Machine-learning estimates, not calculations

Crystal	Functional	Remark	Result
Pm-3m BaNbO3(110) on I41/amd Sn(110)	ML-predicted r²SCAN+rVV10	-	work of separation (WoS) 1 J m-2
Fddd TiSi2(010) on top of Cmcm BaPdS2(010)	ML-predicted r²SCAN+rVV10	this method failed a lab check: work of separation	work of separation (WoS) 1.3 J m-2
I4/mcm TiSb2(101) on top of P-3m1 BaMg2Bi2(0001)	ML-predicted r²SCAN+rVV10	this method failed a lab check: work of separation	work of separation (WoS) 0.9 J m-2
Pm-3m TiRe(100) on top of I-42d CuAlSe2(110)	ML-predicted r²SCAN+rVV10	this method failed a lab check: work of separation	work of separation (WoS) 2.5 J m-2
Os(0001) on Zr-ended CaZrO3(010) (orthorhombic perovskite structure)	ML-predicted r²SCAN+rVV10	this method failed a lab check: a work of adhesion's change between two substrates	interfacial cleavage energy 1.8 J m-2
Ga(010) on Ti-ended Ti2AlC(0001) (211 MAX structure)	ML-predicted r²SCAN+rVV10	this method has passed no lab check, and failed one on pairs that react	interfacial cleavage energy 3.8 J m-2
Fm-3m Co2MnGe(100) on top of P4_2/mnm RuO2(100)	ML-predicted r²SCAN+rVV10	-	work of separation (WoS) 3.4 J m-2
Im-3m Li(111) on Pm-3m Ti3InN(111)	ML-predicted r²SCAN+rVV10	-	work of separation (WoS) 2 J m-2
Cmcm Pd3Te2(021) on top of Fm-3m Rh(111)	ML-predicted r²SCAN+rVV10	-	work of separation (WoS) 2.8 J m-2
P4/mmm TaRu(101) on top of Pm-3m Na3OCl(100)	ML-predicted r²SCAN+rVV10	this method failed a lab check: work of separation	work of separation (WoS) 2.4 J m-2
Fm-3m Ni(100) on P213 ZrOS(110)	ML-predicted r²SCAN+rVV10	this method failed a lab check: work of separation	work of separation (WoS) 2.3 J m-2
P42/mcm AgTaF6(001) on P63mc GaN(10-10)	ML-predicted r²SCAN+rVV10	-	work of separation (WoS) 1 J m-2